Estimated by a model fitted to DFT

Crystal & Functional & Remark & Work of separation [J m⁻²] \\
\hline
gallium oxide (11−20) (corundum structure) with a lanthanum(111) overlayer & surrogate r2SCAN+rVV10 & this method failed a lab check: a work of adhesion's change between two substrates & 3.21 \\
lanthanum scandate (100) (orthorhombic perovskite structure) with a nickel(001) overlayer & surrogate r2SCAN+rVV10 & this method failed a lab check: a work of adhesion's change between two substrates & 1.79 \\
film of ditungsten carbide (010) [Pbcn] on Mn$_5$Ge$_3$(10-10) [P6$_3$/mcm] & surrogate r2SCAN+rVV10 & - & 3.7 \\
film of iron(110) [Im-3m] on tantalum carbide (100) [Fm-3m] & surrogate r2SCAN+rVV10 & - & 3.11 \\
film of diyttrium carbide (10-14) [R-3m] on NdPt$_2$(110) [Fd-3m] & surrogate r2SCAN+rVV10 & - & 2.94 \\
Ca(111) on NiGe(011) (MnP structure) & surrogate r2SCAN+rVV10 & this method has passed no lab check, and failed one on pairs that react & 2.41 \\
film of lanthanum phosphide (100) [Fm-3m] on beryllium fluoride (01-11) [P3$_1$21] & surrogate r2SCAN+rVV10 & - & 0.92 \\
film of niobium phosphide (001) [I4$_1$md] on tin dioxide (100) [P4$_2$/mnm] & surrogate r2SCAN+rVV10 & this method failed a lab check: work of separation & 3.61 \\
film of LaCu$_2$(0001) [P6/mmm] on YPt$_2$(110) [Fd-3m] & surrogate r2SCAN+rVV10 & - & 3.22 \\
Pmmn Ag3Sn(001) on P-3m1 Ti2O(10-10) & surrogate r2SCAN+rVV10 & - & 3.47 \\
Fdd2 Y3Ge5(010) on Fm-3m Rh(100) & surrogate r2SCAN+rVV10 & - & 4.02 \\
P4132 Mo3Al2C(100) on Cmcm TaB(010) & surrogate r2SCAN+rVV10 & - & 5.46 \\